Calculated results with some random noise added

Crystal  Symmetry  System  Functional  Remark  Result
GaInO₄Zn  No. 10  W-Zn pair (W_In–Zn_Ga), ordered alloy phase  approximate HSE  -  binding energy of the complex (neutral defects, positive if bound) 2.82 eV
cubic GaP  -  Zn-Zn pair (Zn_Ga–Zn_Ga)  approximate HSE  -  binding energy of the complex ((Zn_Ga–Zn_Ga)× formed from Zn_Ga′ + Zn_Ga′ + 2 h⁺, positive if bound) 0.3 eV
monoclinic ZrO2  P21/c  Hf on Zr's site next to interstitial O  approximate HSE  -  charge-state transition level (0/2-) referenced to the VBM 2.27 eV
Ge  Fd-3m  Hf migration by the interstitial mechanism, diamond-cubic, charge +2, unpaired electrons: 2  approximate HSE  -  barrier to long-range migration in three dimensions 1.76 eV
InGaAs2  P-4m2  H migration by the interstitial mechanism, ordered zinc-blende, charge +1  approximate r²SCAN  -  migration energy barrier along the [0 1 0] direction 0.93 eV
BN  P63/mmc  Fe migration by the interstitial mechanism, hexagonal, charge +1, unpaired electrons: 3  approximate r²SCAN  -  migration energy in the (0 0 1) plane 0.74 eV
wurtzite GaN  -  In-P pair (In_Ga–P_N)  approximate HSE  -  binding energy of the complex ((In_Ga–P_N)• formed from In_Ga× + P_N•, positive if bound) -0.17 eV
fluorite CaF₂  -  Y-vacancy pair (Y_Ca–V_F)  approximate HSE  -  binding energy of the complex ((Y_Ca–V_F)•• formed from Y_Ca• + V_F•, positive if bound) -0.43 eV
2H-AlN  -  Ca-vacancy pair (Ca_Al–V_Al)  approximate HSE  Ca_Al–v_Al(-4) may not be converged; Ca_Al–v_Al can rearrange into a lower defect  charge-state transition level (3-/4-) referenced to the VBM 2.76 eV
diamond cubic Si  Fd-3m  As on Si's site next to interstitial N  approximate HSE  -  binding energy of the complex (neutral defects, positive if bound) 0.52 eV
zircon-type HfO₄Si  No. 141  interstitial Pt (Ptᵢ) diffusion, doubly positive  approximate r²SCAN  -  migration energy barrier along the [0 0 1] direction 1.1 eV
3C-SiC  F-43m  B on Si's site next to C on Si's site  approximate HSE  -  charge-state transition level (0/-) referenced to the VBM 1.05 eV
rutile GeO₂  No. 136  Sb-vacancy pair (Sb_Ge–V_Ge)  approximate HSE  the host may rearrange around Sb_Ge–v_Ge(0); v_Ge(0) can rearrange into a lower defect; the host may rearrange around v_Ge(0); v_Ge can rearrange into a lower defect  binding energy of the complex (neutral defects, positive if bound) 2.61 eV
diamond-cubic C  No. 227  interstitial Na (Naᵢ) diffusion, singly positive  approximate r²SCAN  -  barrier to long-range migration in three dimensions 2.02 eV
cubic O₃Sc₂  -  N-vacancy pair (N_O–V_Sc)  approximate HSE  -  charge-state transition level (2+/+) referenced to the VBM 1.97 eV
GaAs  F-43m  Pd migration by the interstitial mechanism, zinc-blende, charge 0  approximate HSE  -  barrier to long-range migration in three dimensions 0.21 eV
wurtzite OZn  No. 186  Ga-Sn pair (Ga_Zn–Sn_Zn)  approximate HSE  -  binding energy of the complex ((Ga_Zn–Sn_Zn)• formed from Ga_Zn• + Sn_Zn• + e⁻, positive if bound) -0.11 eV
rhombohedral AlLaO₃  No. 167  N-H pair (N_O–Hᵢ)  approximate HSE  -  charge-state transition level (5+/4+) referenced to the VBM 0.41 eV
monoclinic HfO₂  -  Ca-H pair (Ca_Hf–Hᵢ)  approximate HSE  -  binding energy of the complex ((Ca_Hf–Hᵢ)′ formed from Ca_Hf′′ + Hᵢ•, positive if bound) 0.45 eV
monoclinic Ga₂O₃  -  N-N pair (N_O–N_O)  approximate HSE  -  charge-state transition level (3+/2+) referenced to the VBM 1.45 eV
MgO  Fm-3m  B on Mg's site next to Li on Mg's site  approximate HSE  -  binding energy of the complex ((B_Mg–Li_Mg)× formed from B_Mg• + Li_Mg′, positive if bound) 1.2 eV
Cu₂O  No. 224  Na-Na pair (Na_Cu–Na_Cu)  approximate HSE  -  binding energy of the complex (neutral defects, positive if bound) 0.17 eV
zircon (O₄SiZr)  -  N-Y pair (N_O–Y_Zr)  approximate HSE  -  binding energy of the complex (neutral defects, positive if bound) 1.12 eV
hexagonal La₂O₃  -  F-Sr pair (F_O–Sr_La)  approximate HSE  -  charge-state transition level (+/0) referenced to the VBM 0.14 eV
beta-Si3N4  P63/m  P on Si's site next to a vacancy of N  approximate HSE  P_Si–v_N can rearrange into a lower defect  binding energy of the complex ((P_Si–V_N)•• formed from P_Si• + V_N•, positive if bound) 0.28 eV
wurtzite BeO  -  F-Li pair (F_O–Li_Be)  approximate HSE  -  binding energy of the complex ((F_O–Li_Be)• formed from F_O• + Li_Be×, positive if bound) 0.81 eV
HfO₄Zr  No. 7  La-Y pair (La_Hf–Y_Hf), ordered alloy phase  approximate HSE  the host may rearrange around La_Hf–Y_Hf(+2); the host may rearrange around La_Hf–Y_Hf(+1)  charge-state transition level (2+/+) referenced to the VBM 0.49 eV
zinc-blende InP  F-43m  O on P's site next to Sn on In's site  approximate HSE  -  binding energy of the complex ((O_P–Sn_In)•• formed from O_P• + Sn_In•, positive if bound) -0.34 eV
α-quartz O₂Si  No. 154  B-Na pair (B_Si–Naᵢ)  approximate HSE  -  binding energy of the complex (neutral defects, positive if bound) 6.94 eV
cubic SeZn  -  N-vacancy pair (N_Se–V_Se)  approximate HSE  -  binding energy of the complex ((N_Se–V_Se)′ formed from N_Se′ + V_Se×, positive if bound) 0.16 eV
bixbyite In₂O₃  No. 206  interstitial vanadium diffusion, net charge +5  approximate r²SCAN  -  barrier to long-range migration in three dimensions 1.84 eV
α-Al₂O₃  -  vacancy-vacancy pair (V_Al–V_O)  approximate HSE  -  charge-state transition level (-/2-) referenced to the VBM 5.65 eV